Machine-learning estimates, not calculations

Formula; Functional; Remark; Result
film of hafnium trisulfide (001) on KDyS₂ (101̄4); surrogate r2SCAN+rVV10; -; work of interfacial separation 0.34 J/m2
P-3m1 BaMg2P2(0001) on I41/a SrZnF4(112); surrogate r2SCAN+rVV10; -; work of interfacial separation 0.87 J/m2
film of zinc (0001) on Nb₃Pt (111); surrogate r2SCAN+rVV10; -; work of interfacial separation 3.31 J/m2
film of platinum manganese (001) on gadolinium scandate (001); surrogate r2SCAN+rVV10; this method failed a lab check: work of separation; work of interfacial separation 2.04 J/m2
Al(001) on Ga2O3(100) (β-gallia structure); surrogate r2SCAN+rVV10; this method failed a lab check: a work of adhesion's change between two substrates; work of separation (WoS) 0.69 J/m2
interface between barium (110) and Mg-terminated potassium magnesium fluoride (001); surrogate r2SCAN+rVV10; this method failed a lab check: a work of adhesion's change between two substrates; work of separation (WoS) 0.53 J/m2
Cmcm NiB(010) on I4/mmm Mn2Au(001); surrogate r2SCAN+rVV10; -; work of interfacial separation 3.13 J/m2
film of titanium disilicide (111) [Fddd] on CuAu₃ (110); surrogate r2SCAN+rVV10; -; work of interfacial separation 2.65 J/m2
R-3m SnSb2Te4(0001) on Cmcm La3TaO7(110); surrogate r2SCAN+rVV10; -; work of interfacial separation 0.41 J/m2
film of zirconium disilicide (010) on TiAlN₂ (001) [rock salt (100)]; surrogate r2SCAN+rVV10; -; work of interfacial separation 2.67 J/m2
Pm-3m RuAl(110) on R-3m LiRhO2(10-14); surrogate r2SCAN+rVV10; this method failed a lab check: work of separation; work of interfacial separation 2.66 J/m2
C2 Ni5Ge3(100) on I41/amd Mg2NF(001); surrogate r2SCAN+rVV10; this method failed a lab check: work of separation; work of interfacial separation 1.56 J/m2